A fitted model's guesses for materials that may not exist.

compound; space group; system; method; remark; result
In0.74Zn0.2Si0.06Ox glass; -; -; ML-DFT (r2SCAN); a learned potential made the glass; ε(0) 15.0
cubic ZrOS; -; Fe substituting for Zr; ML-r2SCAN with HSE06 band edges; further charges may be stable; transition level ε(−1/0) measured from the VBM 0.62 eV
ScNbCo2; P4/mmm; -; ML-DFT (r2SCAN); -; bulk modulus 139 GPa
In0.72Li0.14Si0.14Ox glass; -; -; ML-r2SCAN+rVV10; a learned potential made the glass; density 5.89 g/cm³